Estimates for ideal, clean interfaces

| crystal | method | remark | ideal work of separation [J m-2] |
|---|---|---|---|
| orthorhombic Pt2Ge3 (100)/tetragonal MgF2 (100) | ML-estimated r2SCAN+rVV10 | this method failed a lab check: work of separation | 0.42 |